* orthorhombic ScGe(010)/cubic Ni3Ge(110): ML-r2SCAN+rVV10 (remark: this method failed a lab check) interfacial work of separation 4.00 J/m^2
* orthorhombic PbBr2(100)/cubic Cs2SnCl6(110): ML-r2SCAN+rVV10 (remark: this method failed a lab check) interfacial work of separation 0.23 J/m^2
* rocksaline MgMoN2(0001)/perovskite LaRhO3(110): ML-r2SCAN+rVV10 (remark: this method failed a lab check) interfacial work of separation 3.63 J/m^2
* B20 PdGa(100)/hexagonal BN(0001): ML-r2SCAN+rVV10 (remark: this method failed a lab check) interfacial work of separation 0.43 J/m^2
* orthorhombic perovskite NaMgF3(010)/monoclinic HfZrO4(001) [ferroelectric hafnia (100)]: ML-r2SCAN+rVV10 (remark: this method failed a lab check) interfacial work of separation 1.51 J/m^2
* cubic Ir(110)/monoclinic As2S3(010): ML-r2SCAN+rVV10 (remark: this method failed a lab check) interfacial work of separation 2.67 J/m^2
* Fm-3m KBr(100) on P63/mmc InGaO3(0001): ML-r2SCAN+rVV10 (remark: this method failed a lab check) interfacial work of separation 0.37 J/m^2
* cubic NiAl(110)/orthorhombic PtGeSe(010): ML-r2SCAN+rVV10 (remark: this method failed a lab check) interfacial work of separation 1.56 J/m^2
* orthorhombic KO(010)/tetragonal CuGaSe2(103): ML-r2SCAN+rVV10 (remark: this method failed a lab check) interfacial work of separation 0.51 J/m^2
* bcc W(100)/defect chalcopyrite ZnIn2Te4(100), fit 2: ML-r2SCAN+rVV10 (remark: this method failed a lab check) interfacial work of separation 2.42 J/m^2
* bcc Li(100)/tetragonal MnIr(110): ML-r2SCAN+rVV10 (remark: this method failed a lab check) interfacial work of separation 2.55 J/m^2
* hexagonal BaNiO3(11-20)/cubic SrZrO3(110): ML-r2SCAN+rVV10 (remark: this method failed a lab check) interfacial work of separation 1.82 J/m^2